The following values are all machine-learning estimates of the named functional's results, rather than calculations or measurements. Some random noise has been added.

Checked the ML-predicted r2SCAN segregation energy per atom (most stable interface position minus a position inside the semiconductor) for a substitutional Sn atom at the interface of Ge(001) with an overlayer of NiGa (remark: an idealized interface) and got about -0.4 eV.
According to ML-predicted HSE06, the pair binding energy for SiGe (F-43m) containing Ga on the Si sublattice and one Nb atom in an interstitial position as nearest neighbours (remark: all defects neutral) equals 1.8 eV.
According to ML-predicted r2SCAN, the interface segregation energy (referenced to the dopant inside the semiconductor, negative if the best interface site attracts it) for the LaGe (relaxed from COD 7222537)/Si(001) heterointerface hosting Fe at an interstitial site (remark: an idealized interface) equals about -1.2 eV.
Question: For Sn at a site normally held by Ge in the first coordination shell of an extra Zr atom between lattice sites in SiGe (F-43m), what is the binding energy (drop in energy from two distant neutral defects to one neutral pair) in ML-predicted HSE06? Answer: 0.8 eV.
When interstitial Sc immediately neighbouring Ni substituting for Cd in zinc-blende CdTe (remark: all defects neutral) is treated with ML-predicted HSE06, the pairwise binding energy is 1.80 eV.
For the relaxed adhesion energy (work per area to split the interface, minimized over which surface keeps the impurity) for Al(001) deposited over 5.1e14 atoms/cm² of Si on β-gallia-type Ga2O3(010) (remark: not checked against measurements), the ML-predicted r2SCAN value is about 1.2 J/m².
